Estimates for ideal, clean interfaces

Fm$\bar{3}$m VH$_{2}$(111) on Fd$\bar{3}$m Si(100) was studied in estimated r²SCAN+rVV10 (remark: this method failed a lab check: work of separation), where its W$_{sep}$ equals 1.55 J/m^2.
Within estimated r²SCAN+rVV10, the CuPd(110)–Sn-terminated CaSnO$_{3}$(010) (orthorhombic perovskite structure) interface (remark: this method failed a lab check: a work of adhesion's change between two substrates) is found to have a W$_{sep}$ of 1.74 J/m^2.
Pm$\bar{3}$m PdCu$_{3}$(110) on Pnma ThS$_{2}$(100) was studied in estimated r²SCAN+rVV10 (remark: this method failed a lab check: work of separation), where its W$_{sep}$ equals 1.63 J/m^2.
Pm$\bar{3}$m FeRh(110) on P4$_{2}$/mnm Ti$_{2}$N(110) was studied in estimated r²SCAN+rVV10, where its W$_{sep}$ equals 3.8 J/m^2.
Within estimated r²SCAN+rVV10, Im-3m Mo(100) on I4/mcm Cr5B3(001) is found to have a W$_{sep}$ of 5.56 J/m^2.
Within estimated r²SCAN+rVV10, Cmmm Nb5B6(010) on P21/c TaON(11-1) (remark: this method failed a lab check: work of separation) is found to have a W$_{sep}$ of 3.3 J/m^2.
Within estimated r²SCAN+rVV10, Fm$\bar{3}$m AgBr(110) on F$\bar{4}$3m CdTe(110) is found to have a W$_{sep}$ of 0.45 J/m^2.
Fm$\bar{3}$m Ar(100) on R$\bar{3}$c ScBO$_{3}$(10$\bar{1}$4) was studied in estimated r²SCAN+rVV10, where its W$_{sep}$ equals 0.15 J/m^2.
Cmcm ZrGe2(010) on Pa-3 PtP2(100) was studied in estimated r²SCAN+rVV10 (remark: this method failed a lab check: work of separation), where its W$_{sep}$ equals 2.54 J/m^2.
Within estimated r²SCAN+rVV10, Im$\bar{3}$m Nb(100) on P6$_{3}$/m PrBr$_{3}$(11$\bar{2}$0) (remark: this method failed a lab check: work of separation) is found to have a W$_{sep}$ of 0.85 J/m^2.
I41md NbAs(001) on Fm-3m Ba2MgWO6(100) was studied in estimated r²SCAN+rVV10 (remark: this method failed a lab check: work of separation), where its W$_{sep}$ equals 2.13 J/m^2.
P$\bar{4}$2$_{1}$c Pd$_{4}$Se(001) on Fm$\bar{3}$m K$_{2}$O(111) was studied in estimated r²SCAN+rVV10 (remark: this method failed a lab check: work of separation), where its W$_{sep}$ equals 1.17 J/m^2.